Properties predicted by machine learning for possibly hypothetical materials (not calculations):

With ML-r2SCAN+rVV10, we obtain for R-3m Pt2Te3 (0001) grown on Pnma trinickel boride (010) (remark: this method failed a lab check) an interface separation energy of 2.38 J m⁻².
Calculations on AgBiTe2 [P3m1] with ML-HSE06 hybrid DFT yield a formation energy per atom of -0.19 eV per atom.
Calculations on ZnSiN2 (zinc silicon nitride) [I-42d, #122] with ML-r2SCAN meta-GGA yield a total (electronic + ionic) dielectric constant of 9.3.
With ML-r2SCAN meta-GGA, we obtain for GePIr2Pt7 [P-31c, #163] an estimated band gap of 0.00 eV.
With ML-r2SCAN meta-GGA, we obtain for a neutral Rh vacancy in ZrRh2 [Fd-3m] (Rh-rich) an E_f of 2.31 eV.
Calculations on cadmium (0001) deposited on osmium dioxide (101) with ML-r2SCAN+rVV10 (remark: this method failed a lab check) yield a work of interfacial separation per unit area of 1.25 J m⁻².
Calculations on amorphous NbTiO4 on monolayer WSe2 with ML-r2SCAN with hybrid band edges (remark: a learned potential made the glass; this method failed a lab check) yield a conduction band offset of NbTiO4 with respect to WSe2 of -0.39 eV.
With ML-r2SCAN meta-GGA, we obtain for CsRh3O6(100) surface [P41, #76] a work function Φ of 4.08 eV.
With ML-RPBE, we obtain for Pa2HfSr3(0001) surface [P-3m1, #164] an adsorption energy of atomic oxygen at the GGA-RPBE level of -2.45 eV.
With ML-r2SCAN meta-GGA, we obtain for an isolated Sn impurity in Ir (iridium) [Fm-3m, #225] an enthalpy of solution from the pure element of 0.57 eV.
With ML-r2SCAN meta-GGA, we obtain for a neutral vacancy on the Fe sublattice (VFe) in ZrMnFe [Imma, #74] (Fe-rich) an E_f of 2.60 eV.
With ML-r2SCAN with hybrid band edges, we obtain for amorphous Ca2Y2O5/monolayer molybdenum diselenide (remark: a learned potential made the glass; this method failed a lab check) a conduction band offset of Ca2Y2O5 with respect to MoSe2 of 2.99 eV.
With ML-r2SCAN+rVV10, we obtain for PrAg5Te4 [Cmce, #64] a m_e* of 0.217 m_0.
Calculations on DyAu2Ga2 [I4/mmm, #139] with ML-r2SCAN meta-GGA yield a resistivity ρ at 300 K of 20.0 μΩ-cm.
Calculations on the (11-20) surface of GdPd2Zn3 [P6/mmm] with ML-r2SCAN meta-GGA yield a *CH3 adsorption energy ΔE from r2SCAN of 0.36 eV.
With ML-r2SCAN+rVV10, we obtain for Co3Te4PtN4 [C2, #5] a B_0 of 29.1 GPa.